Estimated by a model fitted to DFT

{"formula": "4H-silicon carbide", "case": "Cl-Ta pair (Cl_{C}–Ta_{Si})", "xc": "ML-HSE", "remark": "shallow levels aren't counted", "transition level above valence band (+1/0) [eV]": 2.39}
{"formula": "MgO", "sg": "Fm-3m", "case": "Cu on Mg's site next to Hf on Mg's site", "xc": "surrogate HSE", "remark": "shallow levels aren't counted", "transition level above valence band (+1/0) [eV]": 5.67}
{"formula": "cubic gallium phosphide", "case": "Be-H pair (Be_{Ga}–H_{i})", "xc": "estimated HSE", "remark": "shallow levels aren't counted", "transition level above valence band (0/-2) [eV]": 1.92}
{"formula": "rhombohedral LAO", "case": "Ga-Si pair (Ga_{Al}–Si_{La})", "xc": "ML-estimated HSE", "remark": "shallow levels aren't counted", "transition level above valence band (+2/+1) [eV]": 0.28}
{"formula": "beta-Ga2O3", "sg": "C2/m", "case": "Sb on Ga's site next to Ti on Ga's site", "xc": "ML-estimated HSE", "remark": "shallow levels aren't counted", "transition level above valence band (+1/0) [eV]": 3.66}
{"formula": "zincite (zinc oxide)", "case": "Sr-N pair (Sr_{Zn}–N_{i})", "xc": "surrogate HSE", "remark": "shallow levels aren't counted", "transition level above valence band (+1/0) [eV]": 1.09}
{"formula": "c-indium(III) oxide", "case": "Li-Zr pair (Li_{In}–Zr_{In})", "xc": "estimated HSE", "remark": "shallow levels aren't counted", "transition level above valence band (+2/+1) [eV]": 0.31}
{"formula": "α-Al2O3", "sg": "R-3c", "case": "Cl on O's site next to Ta on Al's site", "xc": "ML-estimated HSE", "remark": "shallow levels aren't counted", "transition level above valence band (0/-1) [eV]": 6.83}
{"formula": "alpha-quartz GeO2", "sg": "P3121", "case": "I on O's site next to a vacancy of O", "xc": "ML-predicted HSE", "remark": "shallow levels aren't counted", "transition level above valence band (+1/0) [eV]": 4.7}
{"formula": "diamond (carbon)", "case": "N-Fe pair (N_{C}–Fe_{i})", "xc": "surrogate HSE", "remark": "shallow levels aren't counted", "transition level above valence band (+1/0) [eV]": 3.21}
{"formula": "tetragonal STO", "case": "As-Si pair (As_{O}–Si_{Ti})", "xc": "estimated HSE", "remark": "shallow levels aren't counted", "transition level above valence band (+7/+5) [eV]": 0.77}
{"formula": "zinc-blende indium phosphide", "case": "defect pair of a Zn-on-In substitution and an interstitial vanadium atom", "xc": "ML-estimated HSE", "remark": "shallow levels aren't counted", "transition level above valence band (+1/0) [eV]": 1.05}
{"formula": "wurtzite GaN", "sg": "P63mc", "case": "B on Ga's site next to Ta on Ga's site", "xc": "estimated HSE", "remark": "shallow levels aren't counted", "transition level above valence band (+2/+1) [eV]": 2.51}
{"formula": "2H-MoS2", "sg": "P63/mmc", "case": "Mg on Mo's site next to a vacancy of S", "xc": "estimated HSE", "remark": "shallow levels aren't counted", "transition level above valence band (-1/-2) [eV]": 0.93}
{"formula": "sinoite (disilicon dinitride oxide)", "case": "Zn-Co pair (Zn_{Si}–Co_{i})", "xc": "estimated HSE", "remark": "shallow levels aren't counted", "transition level above valence band (-1/-3) [eV]": 6.3}
{"formula": "zinc-blende gallium antimonide", "case": "Ta-vacancy pair (Ta_{Ga}–V_{Ga})", "xc": "ML-predicted HSE", "remark": "shallow levels aren't counted", "transition level above valence band (-2/-3) [eV]": 0.46}